Learned estimates of DFT results for real and hypothetical materials.

formula; symmetry; theory; remark; estimated Eg [eV]
H3CuGaAl3Si8N16; P1; ML-HSE06; -; 3.9
Sr3Li7Np3O16; Cm; ML-HSE06; -; 3.0
gold niobium sulfide AuNb4S8; P63/mmc; ML-HSE06; -; 0.0
CsMgSiTe3; P21/c; ML-HSE06; -; 2.7
CePa3Ta6Ti2O24; R3m; ML-HSE06; -; 0.7
C26H37ClO6SSi; P1; ML-HSE06; -; 4.7
SnO(CrO4); Pnma; ML-HSE06; -; 3.2
H13C6SClO7; Cc; ML-HSE06; -; 5.7
ytterbium vanadium oxide Yb2V2O7; P21212; ML-HSE06; -; 0.6
P2Se; P21212; ML-HSE06+D3; -; 1.5
Ho4BiS2; Cmcm; ML-HSE06; 4f levels left out; 0.0
LaBi2O4Cl; P4/mmm; ML-GW (G0W0 from HSE06); -; 2.8
MnV2Br6; C2/m; ML-HSE06; -; 3.7
Rb2Cs3LaO4; P21/c; ML-HSE06; -; 3.0
tin ditelluride; P21/c; ML-DD-RSH-CAM with r2SCAN's spin-orbit coupling; -; 1.2
Na6Ag6ClF23; Cm; ML-HSE06; -; 2.7
Yb2MnAl2Co4O14; R3; ML-HSE06; -; 3.2
K2WOF6; Cm; ML-HSE06; -; 6.1
lithium scandium tin telluride LiSc2Sn3Te13; Amm2; ML-HSE06; -; 0.0
Ca5P8; C2/m; an ML model of an optimally tuned hybrid; -; 2.1
RbAgHfSe2S; Pnma; ML-DD-RSH-CAM with spin-orbit coupling; -; 1.8
Zn3SbIBrCl; P-1; ML-HSE06; -; 2.2
manganese titanium telluride Mn2Ti3Te8; C2/m; ML-HSE06; -; 0.0
Pt2TiS6; C2/m; ML-HSE06; -; 1.3
Mg10Cd5Te12Se2S; P3m1; ML-DD-r2SCANH with spin-orbit coupling; -; 2.3
Mg3CdO4; Pmn21; ML-HSE06; -; 3.8
Sr3Se2S; Cc; ML-HSE06; -; 3.4
manganese copper tin selenide MnCuSn2Se4; R3; ML-HSE06; -; 0.0
Ca6Pd2O2(O2)3; P3m1; ML-GW (G0W0 from HSE06); -; 3.0
ordered MgTe0.5Se0.5; I-42d; ML-HSE06; -; 3.3
thallium cerium yttrium oxide Tl4Ce3YO8; R-3m; ML-HSE06; -; 0.5
calcium iridium vanadium oxide Ca12IrV7O32; P1; ML-HSE06; -; 2.2